a-Mg0.6Tm0.4O1.2/GaN heterojunction by ML-r2SCAN with hybrid band edges (remark: a learned potential made the glass; this method failed a lab check; 4f levels left out) => ΔEc (insulator minus the semiconductor) 1.1 eV
a-Zn0.8N0.2O1.3/GaN heterojunction by ML-r2SCAN with hybrid band edges (remark: a learned potential made the glass; this method failed a lab check) => ΔEc (insulator minus the semiconductor) 0.2 eV
a-P0.9Hf0.1O2.45/GaAs heterojunction by ML-r2SCAN with hybrid band edges (remark: a learned potential made the glass; this method failed a lab check) => ΔEc (insulator minus the semiconductor) 4.1 eV
a-Y0.7Zr0.3Se1.65/GaN heterojunction by ML-r2SCAN with hybrid band edges (remark: a learned potential made the glass; this method failed a lab check) => ΔEc (insulator minus the semiconductor) 0.9 eV
amorphous Sc0.9Sr0.1O1.45 on GaN by ML-r2SCAN with hybrid band edges (remark: a learned potential made the glass; this method failed a lab check) => ΔEc (insulator minus the semiconductor) 1.8 eV
a-Be0.5La0.5O1.07N0.12/single-layer WS2 heterojunction by ML-r2SCAN with hybrid band edges (remark: a learned potential made the glass; this method failed a lab check) => ΔEc (insulator minus the semiconductor) 3.1 eV
amorphous Nb0.9N0.1O2.4 on 4H-SiC by ML-r2SCAN with hybrid band edges (remark: a learned potential made the glass; this method failed a lab check) => ΔEc (insulator minus the semiconductor) -0.2 eV
a-Si0.7Ta0.3O2.15/InP heterojunction by ML-r2SCAN with hybrid band edges (remark: a learned potential made the glass; this method failed a lab check) => ΔEc (insulator minus the semiconductor) 2.9 eV
a-Ga0.5Si0.5N1.17/GaN heterojunction by ML-r2SCAN with hybrid band edges (remark: a learned potential made the glass; this method failed a lab check) => ΔEc (insulator minus the semiconductor) 1.0 eV
a-Y2O3/GaAs heterojunction by ML-r2SCAN with hybrid band edges, after melting in r2SCAN (remark: this method failed a lab check) => ΔEc (insulator minus the semiconductor) 1.7 eV
a-Si0.8Sc0.2O1.63N0.18/single-layer MoTe2 heterojunction by ML-r2SCAN with hybrid band edges (remark: a learned potential made the glass; this method failed a lab check) => ΔEc (insulator minus the semiconductor) 2.1 eV
a-Ca0.8Ti0.2O1.2/SiGe heterojunction by ML-r2SCAN with hybrid band edges (remark: a learned potential made the glass; this method failed a lab check) => ΔEc (insulator minus the semiconductor) 1.8 eV
a-TaYO4/GaN heterojunction by ML-r2SCAN with hybrid band edges (remark: a learned potential made the glass; this method failed a lab check) => ΔEc (insulator minus the semiconductor) 1.6 eV
a-Al0.9In0.1O0.91N0.39/4H-SiC heterojunction by ML-r2SCAN with hybrid band edges (remark: a learned potential made the glass; this method failed a lab check) => ΔEc (insulator minus the semiconductor) -0.3 eV
a-Sm0.8Si0.2O1.37N0.15/single-layer MoTe2 heterojunction by ML-r2SCAN with hybrid band edges (remark: a learned potential made the glass; this method failed a lab check; 4f levels left out) => ΔEc (insulator minus the semiconductor) 2.7 eV
amorphous Sc0.7Hf0.3O1.41N0.16 on 4H-SiC by ML-r2SCAN with hybrid band edges (remark: a learned potential made the glass; this method failed a lab check) => ΔEc (insulator minus the semiconductor) 0.5 eV
amorphous Zr0.8Ho0.2O1.63N0.18 on InP by ML-r2SCAN with hybrid band edges (remark: a learned potential made the glass; this method failed a lab check; 4f levels left out) => ΔEc (insulator minus the semiconductor) 2.0 eV
a-Be0.9Zr0.1O1.1/single-layer WSe2 heterojunction by ML-r2SCAN with hybrid band edges (remark: a learned potential made the glass; this method failed a lab check) => ΔEc (insulator minus the semiconductor) 2.7 eV
a-LaO1.09N0.27/InP heterojunction by ML-r2SCAN with hybrid band edges (remark: a learned potential made the glass; this method failed a lab check) => ΔEc (insulator minus the semiconductor) 1.6 eV
a-Nb0.9Lu0.1O2.4/4H-SiC heterojunction by ML-r2SCAN with hybrid band edges (remark: a learned potential made the glass; this method failed a lab check) => ΔEc (insulator minus the semiconductor) -0.2 eV
a-Mg0.7Be0.3O/4H-SiC heterojunction by ML-r2SCAN with hybrid band edges (remark: a learned potential made the glass; this method failed a lab check) => ΔEc (insulator minus the semiconductor) 0.4 eV
amorphous Ca0.8Y0.2O1.1 on InGaAs2 by ML-r2SCAN with hybrid band edges, after melting in r2SCAN (remark: this method failed a lab check) => ΔEc (insulator minus the semiconductor) 2.2 eV
a-Hf0.5Si0.5O1.71N0.19/Si heterojunction by ML-r2SCAN with hybrid band edges (remark: a learned potential made the glass; this method failed a lab check) => ΔEc (insulator minus the semiconductor) 1.8 eV
a-Si0.7Hf0.3O1.71N0.19/In2AsP heterojunction by ML-r2SCAN with hybrid band edges (remark: a learned potential made the glass; this method failed a lab check) => ΔEc (insulator minus the semiconductor) 4.1 eV
a-Ti0.8Sc0.2O1.9/GaN heterojunction by ML-r2SCAN with hybrid band edges (remark: a learned potential made the glass; this method failed a lab check) => ΔEc (insulator minus the semiconductor) 0.7 eV
amorphous Sm0.6Ti0.4O1.7 on 4H-SiC by ML-r2SCAN with hybrid band edges (remark: a learned potential made the glass; this method failed a lab check; 4f levels left out) => ΔEc (insulator minus the semiconductor) -0.1 eV
amorphous SiZrO4 on monolayer WS2 by ML-r2SCAN with hybrid band edges (remark: a learned potential made the glass; this method failed a lab check) => ΔEc (insulator minus the semiconductor) 1.8 eV
a-Y0.8Sr0.2O1.4/4H-SiC heterojunction by ML-r2SCAN with hybrid band edges (remark: a learned potential made the glass; this method failed a lab check) => ΔEc (insulator minus the semiconductor) -0.2 eV
a-Al0.8Ge0.2O1.6/GaAs heterojunction by ML-r2SCAN with hybrid band edges, after melting in r2SCAN (remark: this method failed a lab check) => ΔEc (insulator minus the semiconductor) 1.7 eV
a-La0.8Ti0.2O1.6/GaN heterojunction by ML-r2SCAN with hybrid band edges (remark: a learned potential made the glass; this method failed a lab check) => ΔEc (insulator minus the semiconductor) 1.8 eV
amorphous Tb0.8Ge0.2O0.97N0.42 on 4H-SiC by ML-r2SCAN with hybrid band edges (remark: a learned potential made the glass; this method failed a lab check; 4f levels left out) => ΔEc (insulator minus the semiconductor) -0.1 eV
a-B0.5Ga0.5O0.91N0.39/GaAs heterojunction by ML-r2SCAN with hybrid band edges (remark: a learned potential made the glass; this method failed a lab check) => ΔEc (insulator minus the semiconductor) 1.6 eV